Learned estimates of DFT results for possibly hypothetical materials (not calculations)

Compound; Space group; Case; Theory; Remark; Result
glassy B0.93N0.07:H (14 at.% H, mass density 1.797 g cm⁻³); -; -; ML-r²SCAN+rVV10; a learned potential made the glass; elastic modulus 168 GPa
I4/mmm In(001) on P-43m Cu3TaS4(100); -; -; ML-r²SCAN+rVV10 with HSE06 band edges; this method failed a lab check; Schottky barrier height for electrons 1.00 eV
SrSn0.25Ti0.75O3/KTa0.75Sb0.25O3, (001) orientation, at the in-plane lattice constant of LaGaO3; -; -; an ML model of a dielectric-dependent hybrid + spin-orbit coupling; this method failed a lab check; valence band discontinuity ΔEv (positive if higher in SrSn0.25Ti0.75O3) 0.46 eV
ZrRu2O5; P21/c; -; ML-r2SCAN; -; heat of formation -1.96 eV atom⁻¹
Pd(111)/1L-h-BN contact; -; -; ML-r²SCAN+rVV10; -; unrelaxed interfacial cleavage energy 0.54 J/m²
Ta5Ti10V3Rh12; P4/mmm, #123; -; ML-LDA; -; K0 233 GPa
Ba4Sb2O(001) (I4/mmm)/TeO2(100) (P41212) heterojunction; -; -; ML-r²SCAN+rVV10 with HSE06 band edges; -; valence band discontinuity ΔEv (positive if higher in Ba4Sb2O) 2.94 eV
glassy ZnWLaTeOx (Zn:W:La:Te = 49:21:20:10); -; -; ML-r2SCAN; a learned potential made the glass; static dielectric constant ε0 16.5
La(111)/Ta2O5(111) interface; -; -; ML-r²SCAN+rVV10 with HSE06 band edges; -; Schottky barrier height for electrons 0.53 eV
YBi3Te6; R3m, #160; -; ML-r²SCAN+rVV10; -; G 18.2 GPa
ZrTiZnN; P63mc, #186; (10-10)-oriented surface; ML-r2SCAN; -; surface energy γ 1.61 J/m²
C24H16N2; P-1; (011) surface, from the bulk band edges; ML-HSE06; -; E_vac − E_VBM 5.63 eV